# A fitted model's guesses for known or invented materials

Sr$_5$Ag$_2$ in #15 by ML-r²SCAN -> ρλ along the most favorable axis 28.2 ×10⁻¹⁶ Ω m²
Tm(0001) [P6$_3$/mmc]/K$_3$Bi(0001) [P6$_3$/mmc] stack by ML-r2SCAN+rVV10 with HSE06 band edges (remark: this method failed a lab check; 4f levels left out) -> hole Schottky barrier 0.70 eV